Estimates, from a fitted model

# ML-estimated energy gap [electron volts]; ML-estimated linear thermal expansion coefficient [10⁻⁶/K]; ML-estimated average atomic volume [Å³]; ML-estimated thermal conductivity [W/(m K)]; ML-estimated shear modulus [GPa]
Zn0.01Al0.99Sb0.99Te0.01 1.7 4.4 29.0 26.7 30.3
RbI0.97F0.03 5.9 42 48.3 1.56 5.2
AlZnSnN3 2.5 5.1 12.31 13.9 87
CrSe0.96S0.04Br 1.3 18 23.4 3.12 17.0
Li2GeTe3 0.78 16 28.8 1.63 8.3
Cu3.99Ag0.01O3 1.4 6.0 12.07 3.76 23.4
Ca2P2O6F 7.7 13 12.78 2.05 39.0
Mg4InAgSe6 2.3 8.0 25.5 1.12 17.5